Within ML-r2SCAN, a single strontium impurity atom in fcc Al is found to have a heat of solution from its element of 1.7 eV.
Within ML-r2SCAN+rVV10, ZnHgSrSbP [#36] is found to have a formation energy of -0.6 eV/atom.
Within ML-r2SCAN, Rh2IrSbP [#107] is found to have a bulk modulus of 193 GPa.
Within ML-r2SCAN, Dy2Pt2Fe2Si2GaC [C2/m] (remark: 4f levels left out) is found to have an estimated band gap of 0.0 eV.
Mg2Te3 [Ia-3] was studied in ML-r2SCAN, where its formation energy equals -0.8 eV/atom.
glassy Ge14Se70Te16 was studied in an ML model of a learned potential, where its density equals 4.4 g/cm³.
Ti2Ga on top of ZnSe(001) was studied in ML-r2SCAN, where its interface energy equals 0.2 J/m².
Within ML-r2SCAN, the (131) surface of Hf5ZrN6 [C2/m] is found to have a surface energy of 1.6 J/m2.
Within ML-r2SCAN+rVV10, bilayer NbCrSe5 (remark: this method failed a lab check) is found to have a work of separation of 0.41 J/m².
InYBa2S5 [#36] was studied in ML-r2SCAN, where its hole mass equals 1.5 m_e.
Within ML-r2SCAN, SnCs2Ge3O9 [#176] is found to have a hole mass of 4 m_e.
Within ML-r2SCAN+rVV10, glassy Si0.79P0.14Mg0.07O2 (remark: a learned potential made the glass) is found to have a Young's modulus of 65 GPa.